Surrogate-model predictions for real and hypothetical materials (not first-principles results)

an ML model of a dielectric-dependent hybrid with spin–orbit coupling run on Sr0.5Pb0.5HfO3/BaSnO3 heterojunction, strained to BaZr0.5Sn0.5O3 (001) (remark: this method failed a lab check) finished: ΔE_c (second layer relative to the first layer) = -2.6 eV
an ML model of a dielectric-dependent hybrid with spin–orbit coupling run on β-Al1.25In0.25Ga0.5O3/β-(In0.25Ga0.75)2O3 heterojunction, strained to β-Al0.5Ga1.5O3 (−201) (remark: this method failed a lab check) finished: ΔE_c (second layer relative to the first layer) = -1.0 eV